Within ML-r2SCAN meta-GGA, tetragonal Mg3Al2Ni14SnAs4 (space group I4/mmm) is found to have a R(650 nm) of 63.8 %.

Co5Au5In2 (space group C2/m) was studied in ML-r2SCAN meta-GGA, where its R(650 nm) equals 61.7 %.

Within ML-r2SCAN meta-GGA, hexagonal LaCrNi4 (space group P-6m2) is found to have a R(650 nm) of 61.4 %.

hexagonal Mo3InSi2 (space group P63/mmc) was studied in ML-r2SCAN meta-GGA, where its R(650 nm) equals 48.1 %.

Within ML-r2SCAN meta-GGA, tetragonal ScIrPtIn (space group I-4m2) is found to have a R(650 nm) of 56.8 %.

tetragonal ScCo4Zn8 (space group I4/mmm) was studied in ML-r2SCAN meta-GGA, where its R(650 nm) equals 54.2 %.

Within ML-r2SCAN meta-GGA, trigonal Be3Ni9C2P (space group P-3m1) is found to have a R(650 nm) of 55.3 %.

HoV2B6 (space group P6/mmm) was studied in ML-r2SCAN meta-GGA, where its R(650 nm) equals 51.8 %.